Predictions of a model fitted to DFT (not simulated directly)

[ML-r2SCAN+rVV10] AlScPdTe5 [P-3m1], (0001) surface: work function = 5.59 eV
[ML-GW (G0W0 from HSE06)] ordered Ge0.125Si0.875 [P-43m]: predicted band gap = 1.12 eV
[ML-GW (G0W0 from r2SCAN)] MoBa3N4 [Pbca]: predicted band gap = 3.22 eV
[ML-r²SCAN] Ga2PdRhLa [I-4m2]: plasma frequency = 4.51 eV
[ML-r2SCAN+rVV10 with HSE06 band edges] Ca4P2O(101)/VS4(11-1) stack: valence offset (film less substrate) = 0.69 eV
[ML-HSE06+SOC] Zn0.1875Cd0.8125Se/Hg0.0625Cd0.9375S on InAs(110) (remark: this method failed a lab check): hole barrier from the first layer into the second = 0.35 eV
[ML-RPBE] ZrNbSi2B2 [P-62m], (11-20) surface: adsorption energy of N by RPBE = -1.13 eV
[ML-r²SCAN] amorphous Ni66W15H19 (remark: a learned potential made the glass; the modulus is about 15% above a fully relaxed glass's): Young's modulus = 134 GPa
[ML-r2SCAN+U] IrLuMnO6 [P-31c]: plasma frequency = 1.26 eV
[ML-HSE06+SOC] interface of Al0.9375In0.0625N with Al0.8125In0.1875N, (0001) orientation, at the in-plane lattice constant of GaN (remark: this method failed a lab check): hole barrier from the first layer into the second = -0.25 eV
[ML-r²SCAN] amorphous Ti0.44P0.31W0.23In0.02O2.38 (remark: a learned potential made the glass): static dielectric constant = 12.8
[an ML model of a dielectric-dependent hybrid+SOC] interface of LaAlO3 with LaLu0.5Al0.5O3, (001) orientation, at the in-plane lattice constant of BiSc0.25In0.75O3 (remark: this method failed a lab check): electron barrier from the first layer into the second = 1.25 eV
[ML-PBEsol] CdS (cadmium monosulfide) [Pnnm], (100) surface: surface energy = 0.38 J/m2
[ML-r2SCAN+rVV10] monolayer PtS2 on a ZrSiS electrode: unrelaxed work of separation = 0.28 J/m²
[ML-r²SCAN] Co13Ag3 [I4/mmm]: shear modulus = 64 GPa
[ML-r²SCAN] IrSr2 [Pnma]: bulk modulus = 36.2 GPa
[ML-r2SCAN+rVV10 with HSE06 band edges] Cmcm TiSi2(010) on R-3m B(10-11) (remark: this method failed a lab check): electron barrier = 1.38 eV
[ML-HSEsol] Ta2O3F3 [Amm2]: predicted band gap = 0.30 eV
[ML-r2SCAN+rVV10] amorphous Zn0.9Si0.1O1.1 (remark: a learned potential made the glass): Young's modulus = 86 GPa
[ML-r2SCAN+rVV10 with HSE06 band edges] TaN(10-11) (P-62m) contact on hexagonal MoS2(0001) (remark: this method failed a lab check): electron barrier = 0.46 eV
[ML-r2SCAN+rVV10] Cmcm NbB(010) on P-421m BaSe3(101) (remark: this method failed a lab check): work of separation = 3.34 J/m²
[ML-r²SCAN] HfMg3Te2O9 [R3], at 300 K: isotopically pure lattice thermal conductivity = 4.7 W/(m K)
[ML-r²SCAN] SMoO6 [P63]: hole mass = 5.4 m_e
[ML-r²SCAN] KB4N4 [R-3m]: energy of formation = -1.15 eV/atom
[ML-r2SCAN with hybrid band edges] amorphous Al0.7Si0.3O1.2N0.3/InAs (remark: a learned potential made the glass; this method failed a lab check): electron barrier = 3.76 eV
[ML-r²SCAN] amorphous La0.63B0.22Si0.15O1.58 (remark: a learned potential made the glass): static dielectric constant = 18.0
[ML-r2SCAN+rVV10] amorphous Hf0.5La0.27Zr0.14Si0.09O1.86 (remark: a learned potential made the glass): formation energy = -3.70 eV/atom
[ML-HSE06+SOC] interface of Ga0.3125In0.6875As with In0.5Al0.375Ga0.125P, (001) orientation, at the in-plane lattice constant of In0.75Al0.25As (remark: this method failed a lab check): hole barrier from the first layer into the second = 0.37 eV
[ML-r2SCAN with hybrid band edges] amorphous ZrN0.36O1.45/Si (remark: a learned potential made the glass; this method failed a lab check): electron barrier = 0.76 eV
[an ML model of the study of adsorption in HSE06 (starting from r2SCAN+rVV10's structures)] Rb2AgIn7 [P-4m2], (104) surface: adsorption energy of CO by HSE06 = -0.23 eV
[an ML model of the study of a defect (r2SCAN, against HSE06's band edges)] BiTaO4 (bismuth orthotantalate) [P2/c], titanium-for-tantalum substitution (remark: further charges may be stable): defect's formation energy in mid-gap, under the growth that favours it = -0.21 eV
[ML-r2SCAN+rVV10 with HSE06 band edges] monoclinic tungsten trioxide-type WO3(−101) covered by Cd(0001): electron barrier = 0.09 eV